bilayer of LiTa2S4 by ML-r²SCAN+rVV10 (remark: this method failed a lab check) -> work of separation 0.395 J/m²
bilayer of TaIrTe4 by ML-r²SCAN+rVV10 (remark: this method failed a lab check) -> work of separation 0.353 J/m²